Machine-learning estimates, not calculations

P2$_{1}$3 CoSi(111)/R$\bar{3}$m Pt$_{3}$Te$_{4}$(0001) was studied in ML-estimated r2SCAN+rVV10, where its work of separation equals 1.75 J/m².
Pm-3m HfIr3(100) on Cmcm NiB(111) was studied in ML-estimated r2SCAN+rVV10, where its work of separation equals 5.25 J/m².
Pm-3m Fe4N(100) on C2/m Hf2Te(001) was studied in ML-estimated r2SCAN+rVV10, where its work of separation equals 2.35 J/m².
Within ML-estimated r2SCAN+rVV10, Pm-3m LaMg(100) on F-43m BN(100) (remark: this method failed a lab check: work of separation) is found to have a work of separation of 3.26 J/m².
Within ML-estimated r2SCAN+rVV10, P4/mmm TiAlN$_{2}$(001) [rock salt (100)]/P6$_{3}$/mmc Ti$_{3}$Al(0001) is found to have a work of separation of 3.03 J/m².
Pm-3m HoMg(110) on Fm-3m LiBr(100) was studied in ML-estimated r2SCAN+rVV10 (remark: this method failed a lab check: work of separation), where its work of separation equals 0.42 J/m².
Within ML-estimated r2SCAN+rVV10, the Ta(110)/LiGaO$_{2}$(100) interface (remark: this method failed a lab check: a work of adhesion's change between two substrates) is found to have a work of separation of 2.56 J/m².
P6/mmm ZrB$_{2}$(0001)/Pnma LaRhO$_{3}$(110) was studied in ML-estimated r2SCAN+rVV10 (remark: this method failed a lab check: work of separation), where its work of separation equals 4.65 J/m².
Pm$\bar{3}$m LiTl(110)/Pm$\bar{3}$m NdCd(110) was studied in ML-estimated r2SCAN+rVV10, where its work of separation equals 1.46 J/m².
Within ML-estimated r2SCAN+rVV10, I41/amd TaBO4(100) on P-43n Ag3PO4(110) is found to have a work of separation of 0.88 J/m².
Within ML-estimated r2SCAN+rVV10, Pm$\bar{3}$m HoMg(110)/I4/mmm ZrH$_{2}$(101) is found to have a work of separation of 2.02 J/m².
Within ML-estimated r2SCAN+rVV10, Pm-3m HfIr3(100) on P21/c MoO2(010) is found to have a work of separation of 2.95 J/m².
Pm-3m YZn(100) on I-42d SiO2(110) was studied in ML-estimated r2SCAN+rVV10 (remark: this method failed a lab check: work of separation), where its work of separation equals 3.13 J/m².
Within ML-estimated r2SCAN+rVV10, Fm$\bar{3}$m CaSe(100)/Fm$\bar{3}$m NaCl(110) is found to have a work of separation of 0.35 J/m².
F$\bar{4}$3m Li$_{2}$AgSb(110)/Pn$\bar{3}$m Ag$_{2}$O(110) was studied in ML-estimated r2SCAN+rVV10, where its work of separation equals 2.02 J/m².
Within ML-estimated r2SCAN+rVV10, Fm$\bar{3}$m Al(111)/R$\bar{3}$c Ba$_{3}$W$_{2}$O$_{9}$(01$\bar{1}$2) (remark: this method failed a lab check: work of separation) is found to have a work of separation of 0.71 J/m².